Machine-learning estimates, not calculations

Compound, Functional, Work of separation [J/m²]
BaMoO4(112)/LaNbO4(010), ML-predicted r²SCAN+rVV10, 0.98